Learned estimates of DFT results (not simulated directly)

ML-r2SCAN gives In9Zn2Zr3 in Cmm2 a Debye characteristic temperature of 278 K.
ML-r2SCAN gives BeGeP2 in I-42d a Debye characteristic temperature of 575 K.
ML-r2SCAN predicts that CdF6Rb4 in Cm has a Debye characteristic temperature of 220 K.
ML-r2SCAN predicts that AuLa5LuRu4Sn in P1 has a Debye characteristic temperature of 186 K.
ML-r2SCAN predicts that Ba3CoZn in P31m has a Debye characteristic temperature of 102 K.
ML-r2SCAN gives Hf2La3O11Ta in Pmc21 a Debye characteristic temperature of 423 K.
ML-r2SCAN predicts that caesium hexafluorosilicate (Cs2SiF6) in C2/m has a Debye characteristic temperature of 192 K.
ML-r2SCAN predicts that BPdRh in R3m has a Debye characteristic temperature of 381 K.
ML-r2SCAN gives MnPTl2 in Fm-3m a Debye characteristic temperature of 146 K.
ML-r2SCAN predicts that Ag8In16ScY7 in P-3m1 has a Debye characteristic temperature of 241 K.
ML-r2SCAN predicts that Au2Zn9Zr3 in Immm has a Debye characteristic temperature of 327 K.
ML-r2SCAN+rVV10 gives Ag4Sb4Sr3 in Immm a Debye characteristic temperature of 230 K.
ML-r2SCAN predicts that Mg4O12RbV3 in I-42d has a Debye characteristic temperature of 518 K.
ML-r2SCAN predicts that As3Hf2O17Sr3TlZr in R-3c has a Debye characteristic temperature of 437 K.
ML-r2SCAN predicts that Ba2BiLi in Fm-3m has a Debye characteristic temperature of 159 K.
ML-r2SCAN gives Ba2Ge3Mg4Sn in P-4m2 a Debye characteristic temperature of 289 K.